Approximate values from a learned model:

When Rh3Te2 deposited on Si(001), with segregated F is calculated with ML-DFT (r2SCAN), the interface energy is -1.38 J/m².
When Eu on BeTe(001) is calculated with ML-DFT (r2SCAN), the interface energy is -3.10 J/m².
We ran ML-DFT (r2SCAN) on Au3Cu deposited on β-Ga2O3(001) and found that its interface energy is 1.61 J/m².
When WRh3 deposited on ZnO(10-10) is calculated with ML-DFT (r2SCAN), the interface energy is 2.07 J/m².